Estimates, from a fitted model

Table. ML-estimated melting temperature T_m [K].
Ta0.92As0.9P0.1 | 2300
P0.16As1.84O3 | 650
HOSc | 1900
Cu3F16Ta2 | 840
CaCl3Ge2Li3O17 | 690
Y0.95Zr0.05 | 1600
MnNaO4 | 620
SbSe3Tl3 (R3m) | 630
Al3Te | 1000
Mn57Ru13 | 1500
K6Pd2Se5 | 960
Cl15CuGe3Rb | 410
CdI4Zn | 710
GaLiS4Si | 1200
Ag2CdSe4Sn | 1100
Ca2Mg(BO3)2 | 1600
WF5 | 500
K9CaGa3Cl20 | 780
HfPtTe | 2000
NdZn6 | 1200
Pt3Te | 1300
GeO12SrW3 | 1300
Cu13Sr | 1300
Zr0.46Hf0.46Se | 2100